Compound	Space group	Functional	Clamped-ion dielectric permittivity ε(∞)
BaO₁₀	P4/mcc	ML-DFT-PBEsol	5.09